Compound & Functional & Remark & Result \\
\hline
amorphous As31Ge13Si22Se34 & ML-HSE06 & a learned potential made the glass & predicted band gap excluding tail states 2.0 eV \\
amorphous Ga53Mg8Se16S23 & ML-r2SCAN+D3 & a learned potential made the glass & predicted band gap excluding tail states 2.0 eV \\
non-crystalline SiAlScON (18 at.% Si, 15.8 at.% Al, 3.8 at.% Sc, 56.9 at.% O and 5.6 at.% N) & ML-r2SCAN & a learned potential made the glass & predicted E$_{gap}$ (incl. tail states) 3.7 eV \\
non-crystalline aluminum lanthanum silicon oxide (La/(Al+La+Si) = 0.29, Si/(Al+La+Si) = 0.24) & ML-r2SCAN & a learned potential made the glass & predicted E$_{gap}$ (incl. tail states) 4.3 eV \\